Estimates, from a fitted model

For each compound: ML-estimated resistivity [μΩ cm]; ML-estimated modulus of rigidity [GPa]
Sc2Zr is 73 31.8
FeYAsO is 2704 48.9
In8Rh2Te is 128 32.2
Ru4LaSi6 (space group I-42m) is 128 99
In12Os4Ce is 117 49.7
Rh3CsO8 (space group C2/m) is 310 33.9
Y2Hf3Ru9C6 is 103 99
Lu0.21Y0.79PtMg (space group P-62m) is 51 29.9
Pr2Zr is 101 19.0
TbAl12 is 18.9 43.3
InHfZrN is 44.7 86
C2CaNNi2 is 43.7 61
Ni3Te4 is 44.9 29.3
LuNi2GeB2 is 51 72
W4O is 60 123
SmP2Ir2 is 78 72
Zr2.75V0.25C2 is 58 110
Ca3C4Ge4 is 58 42.2
Co12Ba2As7 is 179 57
PdTi3Ce is 98 28.4
Ti4Ru2O is 151 85
Os2CsP2 is 118 37.2
In3B4 is 25.7 51
LaAuIn3 is 24.5 28.2